Estimates for ideal, clean interfaces

| Formula | Theory | Remark | Work of separation (WoS) [J m-2] |
|---|---|---|---|
| NiSi2(110) on a CdCl2(0001) substrate | ML-r2SCAN+rVV10 | this method failed a lab check: work of separation | 0.24 |
| Fm-3m Ir(110) on Fd-3m ScNi2(100) | ML-r2SCAN+rVV10 | - | 5.14 |
| ScB12(111) on a ZrB2(10-11) substrate | ML-r2SCAN+rVV10 | - | 4.65 |
| CuAu3(110) on a LaRh(001) substrate | ML-r2SCAN+rVV10 | - | 3 |